Surrogate-model predictions

Pm-3m LaCd(100) on P6222 TaGe2(10-10) by estimated r²SCAN+rVV10 → interface separation energy 2.8 J m-2
cubic TiRu(111)/cubic Pt(111) junction by estimated r²SCAN+rVV10 → interface separation energy 5.3 J m-2
I4/mmm Ba2ZnN2(001) on F-43m CdSe(100) by estimated r²SCAN+rVV10 → interface separation energy 1.2 J m-2
tetragonal In(001)/cubic ZnS(100) junction by estimated r²SCAN+rVV10 (remark: this method failed a lab check: work of separation) → interface separation energy 1 J m-2
cubic La(110)/monoclinic MoTe2(001) junction by estimated r²SCAN+rVV10 → interface separation energy 1.6 J m-2
P-6m2 LiPd(10-10) on P-3m1 NiTe2(0001) by estimated r²SCAN+rVV10 → interface separation energy 1.8 J m-2
cubic LaSb(100)/tetragonal CaZnF4(001) junction by estimated r²SCAN+rVV10 (remark: this method failed a lab check: work of separation) → interface separation energy 0.8 J m-2
tetragonal CoSn2(110)/cubic NdTe(100) junction by estimated r²SCAN+rVV10 → interface separation energy 1.4 J m-2
Fm-3m Au(111) on Pnnm FeP2(001) by estimated r²SCAN+rVV10 (remark: this method failed a lab check: work of separation) → interface separation energy 2.2 J m-2
Pm-3m CoAl(110) on P63/m Ti3Se4(10-10) by estimated r²SCAN+rVV10 → interface separation energy 1.7 J m-2
tetragonal Zr2Ni(110)/hexagonal Nb2AlC(0001) junction by estimated r²SCAN+rVV10 → interface separation energy 4.4 J m-2
tungsten carbide-type TaN(10−10)–Cu(001) interface by estimated r²SCAN+rVV10 (remark: this method has passed no lab check, and failed one on pairs that react) → work of interfacial separation per unit area 2.1 J m-2
ScB2(10−11)–Hf(0001) interface by estimated r²SCAN+rVV10 (remark: this method has passed no lab check, and failed one on pairs that react) → work of interfacial separation per unit area 3.4 J m-2
hexagonal ZrNi3(10-10)/orthorhombic NiSi(001) junction by estimated r²SCAN+rVV10 → interface separation energy 4 J m-2
orthorhombic CaSnO3(001)/tetragonal Si3Ge(112) [diamond structure (110)] junction by estimated r²SCAN+rVV10 → interface separation energy 2.6 J m-2
R-3m PdCoO2(01-12) on I-42m Cu2ZnGeSe4(101) by estimated r²SCAN+rVV10 (remark: this method failed a lab check: work of separation) → interface separation energy 1.2 J m-2
orthorhombic NiSi(111)/cubic Fe(100) junction by estimated r²SCAN+rVV10 → interface separation energy 4.5 J m-2
TiSi(001)–Li(110) interface by estimated r²SCAN+rVV10 (remark: this method has passed no lab check, and failed one on pairs that react) → work of interfacial separation per unit area 1.9 J m-2
P-6m2 ZrTe(10-10) on Pnma La2TiO5(001) by estimated r²SCAN+rVV10 (remark: this method failed a lab check: work of separation) → interface separation energy 0.5 J m-2
hexagonal Ta2GaC(0001)/TiO2(101) [P4_2/mnm] junction by estimated r²SCAN+rVV10 (remark: this method failed a lab check: work of separation) → interface separation energy 3.1 J m-2
tetragonal Ta2B(001)/tetragonal VNi3(101) junction by estimated r²SCAN+rVV10 → interface separation energy 5.3 J m-2
hexagonal Hf2S(10-12)/tetragonal K2PdCl4(111) junction by estimated r²SCAN+rVV10 (remark: this method failed a lab check: work of separation) → interface separation energy 2 J m-2
orthorhombic Co2Si(001)/cubic ThRh3(111) junction by estimated r²SCAN+rVV10 → interface separation energy 4 J m-2
cubic Ni3Si(110)/cubic SrMg(110) junction by estimated r²SCAN+rVV10 → interface separation energy 3 J m-2